Machine-learning estimates, not calculations

crystal & functional & work of separation [J/m²] \\
\hline
Fm-3m YSb(100) on Fm-3m ZrN(100) & surrogate r2SCAN+rVV10 & 1.09 \\
AgInS$_2$(110) [I$\bar{4}$2d] with a Li$_2$AgSb(110) [F$\bar{4}$3m] overlayer & surrogate r2SCAN+rVV10 & 0.91 \\